Approximate values from a learned model for real and hypothetical materials (not simulated directly):

compound & symmetry & theory & result \\
\hline
Cs2Al4SnS8 & No. 5 & ML-DFT-r2SCAN & Young's modulus 34.6 GPa \\
BaSnBiO2F5 & No. 57 & ML-DFT-r2SCAN & zero point energy 48.1 meV/atom \\
V3Fe2Ge3W2 & No. 187 & ML-DFT-r2SCAN & zero point energy 37.7 meV/atom \\
Mg3In4Al2 & No. 119 & ML-DFT-r2SCAN & plasmonic quality −ε1/ε2 at 633 nm 1.28 \\
CsBa3Ge2O2F11 & No. 2 & ML-DFT-r2SCAN & hole Frohlich coupling 22.1 \\
YAu2GaGe & No. 129 & ML-DFT-r2SCAN & colour CIELAB (L*) 76.2 \\
AlGaAs2(112) [zincblende (110)] covered by CoGa(110) & - & ML-r²SCAN+rVV10 & interface dipole 0.61 eV \\
Sr2Pu2Cl3F9 & No. 111 & ML-r²SCAN+rVV10 & hole mass (in the ab plane) 8.0 m_e \\
Ca2Cu6Ga & No. 166 & ML-DFT-r2SCAN & mean interband ε2 from 800 to 2500 nm 48.1 \\
Hf2Ru3Ge & No. 194 & ML-DFT-r2SCAN & spin polarisation of current 4 % \\
ZnCr2O(PO4)2 & No. 62 & ML-DFT-HSE06 & predicted band gap with spin-orbit coupling 3.83 eV \\
ordered Cd0.5Hg0.5Br2 & No. 166 & ML-r²SCAN+SOC & r2SCAN gap with the coupling 2.23 eV \\
Li2CuSbSe4 & No. 121 & ML-r²SCAN+SOC & conduction spin splitting 0.0 meV \\
Zn4Ta2O9 & No. 15 & ML-DFT-r2SCAN & cohesive energy 5.46 eV/atom \\
Nb2FeB2 & No. 127 & ML-DFT-r2SCAN & highest phonon frequency 682 cm-1 \\
YTiIn10Sn6 & No. 139 & ML-DFT-r2SCAN & reflectance (450 nm) 74.3 % \\